Machine-learning estimates, not calculations

{"formula": "monoclinic zirconia", "sg": "P21/c, #14", "case": "Mg_Zr-In_Zr", "xc": "estimated hybrid DFT (HSE06)", "remark": "shallow levels aren't counted", "transition level ε(-/3-) measured from the VBM [eV]": 1.73}
{"formula": "monoclinic ordered Hf0.5Zr0.5O2", "sg": "Pc, #7", "case": "V_Zr-P_O, atomically ordered alloy", "xc": "ML-hybrid DFT (HSE06)", "Eb for (P_O–V_Zr)^••••• from P_O^••••• + V_Zr^× (positive means attraction) [eV]": 7.02}
{"formula": "m-hafnium oxide", "case": "Cr_i-Be_Hf", "xc": "ML-predicted hybrid DFT (HSE06)", "Eb for (Be_Hf–Cr_i)^• from Be_Hf′′ + Cr_i^••• (positive means attraction) [eV]": 3.34}
{"formula": "anatase TiO2", "sg": "I41/amd", "case": "Ga on Ti's site next to N on O's site", "xc": "ML-hybrid DFT (HSE06)", "Eb for EF at midgap (positive means attraction) [eV]": 1.2}
{"formula": "rhombohedral lanthanum aluminate", "case": "Fe_i-Hf_Al", "xc": "estimated hybrid DFT (HSE06)", "remark": "shallow levels aren't counted", "transition level ε(3+/2+) measured from the VBM [eV]": 2.03}
{"formula": "alpha-alumina", "case": "Cu_i-C_O", "xc": "estimated hybrid DFT (HSE06)", "Eb for (C_O–Cu_i)′ from C_O′′ + Cu_i^• (positive means attraction) [eV]": 2.42}
{"formula": "α-quartz germanium dioxide", "sg": "P3121, #152", "case": "Na_i-Te_O", "xc": "surrogate hybrid DFT (HSE06)", "Eb for (Te_O–Na_i)^•• from Te_O^• + Na_i^• (positive means attraction) [eV]": -0.16}
{"formula": "beta-Si3N4", "sg": "P63/m", "case": "Mg on Si's site next to Zn on Si's site", "xc": "ML-predicted hybrid DFT (HSE06)", "Eb for (Mg_Si–Zn_Si)^× from Mg_Si^× + Zn_Si^× (positive means attraction) [eV]": 1.01}
{"formula": "4H-silicon carbide", "case": "O_C-Cl_Si", "xc": "ML-predicted hybrid DFT (HSE06)", "remark": "shallow levels aren't counted", "transition level ε(+/0) measured down from the CBM [eV]": 1.12}
{"formula": "trigonal lanthanum oxide (La2O3)", "sg": "P-3m1, #164", "case": "Cl hopping between interstitial positions, hexagonal, +1 charge state", "xc": "ML-predicted DFT (r2SCAN)", "migration barrier [eV]": 1.21}
{"formula": "wurtzite GaN", "sg": "P63mc", "case": "Na on Ga's site next to interstitial F", "xc": "ML-hybrid DFT (HSE06)", "Eb for neutral pair from neutral constituents (positive means attraction) [eV]": 1.98}
{"formula": "NiSi", "sg": "Pnma", "case": "Se migration by the vacancy mechanism, orthorhombic, on Si's site, paired with a vacancy of Si", "xc": "ML-estimated DFT (r2SCAN)", "migration barrier [eV]": 1.78}